These calculated values have been blurred a little, so none is exact.

If you need the segregation energy from bulk GaN for Si in place of Al or Ga at the interface of Al0.25Ga0.75N on GaN(0001) (0.95×10¹⁴ per cm²), approximate r2SCAN meta-GGA gives 0.0 eV.
As for a Σ9(114) grain boundary in Mo with O in hole 3 and O for its roomy atom and O for its tight atom, the segregation energy per defect with approximate r2SCAN meta-GGA comes out at about -1.99 eV.
Approximate HSE06 hybrid DFT predicts the Eb for neutral pair from neutral constituents (isolated defects minus complex) for zinc on the gallium site next to a nitrogen monovacancy in wurtzite GaN (#186) to be 4.0 eV.
Using approximate r2SCAN meta-GGA, we find that the barrier to long-range migration in three dimensions for diffusion of oxygen-site fluorine via oxygen vacancies in α-quartz SiO2 (#154, q = +1) (remark: r2SCAN's barrier changed by +0.31 eV from the smaller supercell to the larger, so it may not be converged in the cell's size; The r2SCAN search in 72 sites also met a path whose top is at only about 4.1 eV; At the highest saddle the closed shell isn't the lowest electronic state) is about 5.0 eV.
Approximate HSE06 hybrid DFT puts the metastable E(+/0) - E_VBM for interstitial F in zinc-blende SiGe (F-43m, an ordered alloy) (remark: F_i(+1) can rearrange into a lower defect; F_i can rearrange into a lower defect) at about 0.41 eV.
Q: What is the approximate r2SCAN meta-GGA lowest obtained energy ΔE_min at 4.55 Å defect spacing and charge 0, measured from the closest-pair configuration for fluorine on the oxygen site next to nitrogen on the oxygen site in cubic Y2O3? A: -0.10 eV.
In the case of a Hf5Sn3 contact on CdZnTe2(001) (remark: this method failed its lab check), the EF − Ev at the interface from approximate r2SCAN with HSE06 band edges is about 1.0 eV.
The value we adopt for the approximate r2SCAN meta-GGA lowest obtained energy ΔE_min at 3.22 Å defect spacing and charge 0, measured from the closest-pair configuration of nitrogen on the oxygen site next to silicon on the aluminum site in α-Al2O3 (#167) is 0.68 eV.
The approximate HSE06+SOC data give the Ec(second layer) - Ec(first layer) for the interface of InxGa1−xSb (x = 0.0625) with In0.0625Ga0.9375As0.25Sb0.75, (001) orientation, at the in-plane lattice constant of InAs as about -0.24 eV.
[approximate HSE06+SOC] The n-SBH change for a-Ti0.33(Si,Ge)0.67/Si0.5Ge0.5 (contact sample 4, dopant: S on Ge, plane 4, site 3, NN: 1 Ge, 3 Si) is -0.21 eV.
Going by approximate r2SCAN+rVV10 with HSE06 band edges, the Ec − EF at the interface for Fd-3m LaPt2(110) on Fd-3m MgAl2O4(110) (remark: this method failed a lab check: a barrier's change between two metals on one substrate) should be 3.03 eV.
